Calculated results with some random noise added

approximate HSE06 predicts that In incorporated on the Sn sublattice adjacent to In incorporated on the Sn sublattice (In_Sn–In_Sn) in α-tin(II) oxide (P4/nmm, tetragonal) has an Eb (In_Sn (q = -1) + In_Sn (q = -1) + h⁺ -> (In_Sn–In_Sn) (q = -1), > 0 is attractive) of -0.12 eV. approximate r²SCAN gives diffusion of interstitial B in rutile tin(IV) oxide (3+ charge state) an Em along [0 0 1] of 0.52 eV. approximate HSE06 gives C incorporated on the N sublattice adjacent to C incorporated on the N sublattice (C_N–C_N) in 2H-aluminium nitride (remark: C_N–C_N(+4) may not be converged) an Eb (C_N (q = +1) + C_N (q = +3) -> (C_N–C_N) (q = +4), > 0 is attractive) of 4.22 eV. approximate r²SCAN predicts that V_B-mediated Ca_B diffusion in zinc-blende boron monoarsenide (4- charge state) (remark: The guest and the vacancy have formal charges of one sign, so they may repel, and be kept together only by the definition; The r2SCAN search in 216 sites also met a path whose top is at only about 3.2 eV) has a three-dimensional migration energy of 3.71 eV. approximate HSE06 gives Si incorporated on the As sublattice adjacent to S incorporated on the As sublattice (Si_As–S_As) in zinc-blende gallium monoarsenide an Eb (p-type limit, EF = Ev, > 0 is attractive) of 0.22 eV. approximate r²SCAN gives As migration by the interstitial mechanism in LiTaO3 (R3c) (rhombohedral, charge +5) (remark: The lowest form's or the saddle's largest moves, in the smaller cell and then in HSE06, add up to over 0.8 Å, so HSE06's value is less sure) a three-dimensional migration energy of 3.49 eV. approximate r²SCAN predicts that O migration by the interstitial mechanism in GaN (P63mc) (wurtzite, charge 0) has a migration barrier within the (0 0 1) plane of 1.99 eV. approximate HSE06 gives Mg migration by the interstitial mechanism in YF3 (Pnma) (orthorhombic, charge +2) an Em along [0 1 0] of 1.71 eV.